Machine-learning estimates for possibly hypothetical materials (not simulated directly):

| Compound | Space group | Case | Functional | Remark | Result |
|---|---|---|---|---|---|
| Zn3P | Cmcm | neutral Zn vacancy, Zn-rich | ML-DFT (r2SCAN) | - | defect formation energy 0.13 eV |
| NbPd3 | Pmmn | - | ML-DFT (r2SCAN) | - | energy of formation -0.44 eV per atom |
| Hg0.25Mg0.75S0.4375Se0.5625/Al0.6875Ga0.3125Sb on In0.425Ga0.575As(110) | - | - | ML-HSE06 + spin-orbit coupling | this method failed a lab check | electron barrier from the first layer into the second 0.49 eV |
| a-Ga–H (69 at.% Ga and 31 at.% H, mass density 2.618 g cm⁻³) | - | - | ML-r2SCAN+rVV10 | a learned potential made the glass | formation energy 0.22 eV/atom |